Surrogate-model predictions

Q: What does surrogate r²SCAN+rVV10 give for a Ba₂Nb₅O₉(001)/Ba₂In₂O₅(100) stack (remark: this method failed a lab check: work of separation)?
A: The work of separation is 2.07 J/m².

Q: What does surrogate r²SCAN+rVV10 give for a Rh₂P(111)/LaH₂(111) stack?
A: The work of separation is 2.88 J/m².